Surrogate-model predictions

estimated r2SCAN+rVV10 run on Pnma Pt3Ge2(101) on P63/m Si3N4(10-10) (remark: this method failed a lab check: work of separation) finished: ideal work of separation (W_sep) = 1.74 J/m²
estimated r2SCAN+rVV10 run on Cmcm HfGe2(001)/C2/m CoGe(100) stack finished: ideal work of separation (W_sep) = 2.56 J/m²
estimated r2SCAN+rVV10 run on Fd-3m C(111)/F-43m GaP(111)B stack finished: ideal work of separation (W_sep) = 3.76 J/m²
estimated r2SCAN+rVV10 run on I4/mmm In(110) on Cmcm Fe3Al2Si4(001) finished: ideal work of separation (W_sep) = 2.34 J/m²
estimated r2SCAN+rVV10 run on I41/amd TiO2(101)/R-3 CaSnF6(01-12) stack finished: ideal work of separation (W_sep) = 0.66 J/m²
estimated r2SCAN+rVV10 run on Cmc21 Rb2S3(110)/Cmc21 K2Se3(110) stack finished: ideal work of separation (W_sep) = 0.57 J/m²
estimated r2SCAN+rVV10 run on Pm-3m RbHgF3(100) on I4/mmm Ba2ZrO4(001) finished: ideal work of separation (W_sep) = 1.41 J/m²
estimated r2SCAN+rVV10 run on P63/mmc Tc(0001) on R-3m Sr2NI(10-14) (remark: this method failed a lab check: work of separation) finished: ideal work of separation (W_sep) = 1.34 J/m²